- (10-10)-oriented F<sub>18</sub>Na<sub>3</sub>Rb<sub>3</sub>SiTi<sub>2</sub> surface in #149: ML-r2SCAN E<sub>vac</sub> − E<sub>VBM</sub> 7.92 eV
- Cs3AsS4 in Pnma, (011) surface: ML-r2SCAN E<sub>vac</sub> − E<sub>VBM</sub> 4.46 eV
- (100)-oriented Cd<sub>5</sub>F<sub>5</sub>H<sub>6</sub>O<sub>7</sub>Tl surface in #1: ML-r2SCAN E<sub>vac</sub> − E<sub>VBM</sub> 6.74 eV
- Ti2CoRhBi2 in Pm, (11-1) surface: ML-PBEsol E<sub>vac</sub> − E<sub>VBM</sub> 4.15 eV
- (110)-oriented CaCrO<sub>4</sub> surface in #98: ML-r2SCAN+U+rVV10 E<sub>vac</sub> − E<sub>VBM</sub> 7.72 eV
- (11-20)-oriented BiO<sub>6</sub>TlZr<sub>2</sub> surface in #160: ML-r2SCAN E<sub>vac</sub> − E<sub>VBM</sub> 5.54 eV
- Si3N4 in R-3m, (0001) surface: ML-r2SCAN E<sub>vac</sub> − E<sub>VBM</sub> 7.02 eV
- (010)-oriented MnSe<sub>4</sub>Zn<sub>3</sub> surface in #26: ML-r2SCAN E<sub>vac</sub> − E<sub>VBM</sub> 5.90 eV
- (111)-oriented KO<sub>4</sub>Tc surface in #60: ML-r2SCAN+rVV10 E<sub>vac</sub> − E<sub>VBM</sub> 7.92 eV
- YSbS3 in Pnma, (011) surface: ML-r2SCAN+rVV10 E<sub>vac</sub> − E<sub>VBM</sub> 5.77 eV
- (001)-oriented C<sub>12</sub>H<sub>12</sub>IN<sub>3</sub>O surface in #2: ML-r2SCAN+rVV10 E<sub>vac</sub> − E<sub>VBM</sub> 5.27 eV
- (001)-oriented Ca<sub>3</sub>HfO<sub>5</sub> surface in #12: ML-r2SCAN E<sub>vac</sub> − E<sub>VBM</sub> 4.88 eV
- (100)-oriented GeMg<sub>6</sub>O<sub>8</sub> surface in #225: ML-r2SCAN+rVV10 E<sub>vac</sub> − E<sub>VBM</sub> 5.76 eV
- BeIn2GeAs4 in I-42m, (102) surface: ML-r2SCAN+rVV10 E<sub>vac</sub> − E<sub>VBM</sub> 5.16 eV
- (001)-oriented Ca<sub>2</sub>O<sub>7</sub>Sb<sub>2</sub> surface in #2: ML-PBEsol E<sub>vac</sub> − E<sub>VBM</sub> 6.19 eV
- HgTcAu8F24 in Cmm2, (151) surface: ML-r2SCAN+rVV10 E<sub>vac</sub> − E<sub>VBM</sub> 7.64 eV
- (11-20)-oriented RhS<sub>4</sub>ScSr surface in #160: ML-r2SCAN+rVV10 E<sub>vac</sub> − E<sub>VBM</sub> 4.87 eV
- (102)-oriented In<sub>2</sub>Te<sub>4</sub>Ti surface in #82: ML-r2SCAN+rVV10 E<sub>vac</sub> − E<sub>VBM</sub> 4.86 eV
- (110)-oriented As<sub>2</sub>MgO<sub>6</sub> surface in #2: ML-r2SCAN+U E<sub>vac</sub> − E<sub>VBM</sub> 8.34 eV
- (110)-oriented O<sub>2</sub>Ti surface in #60: ML-r2SCAN E<sub>vac</sub> − E<sub>VBM</sub> 7.71 eV
- (110)-oriented La<sub>2</sub>O<sub>7</sub>U<sub>2</sub> surface in #227: ML-r2SCAN E<sub>vac</sub> − E<sub>VBM</sub> 2.62 eV
- (112)-oriented Hg<sub>9</sub>O<sub>12</sub>Y<sub>2</sub> surface in #12: ML-r2SCAN E<sub>vac</sub> − E<sub>VBM</sub> 5.90 eV
- (102)-oriented Ge<sub>4</sub>InMgN<sub>7</sub> surface in #111: ML-r2SCAN E<sub>vac</sub> − E<sub>VBM</sub> 5.46 eV
- (010)-oriented NbO<sub>6</sub>TaZn surface in #18: ML-r2SCAN E<sub>vac</sub> − E<sub>VBM</sub> 7.83 eV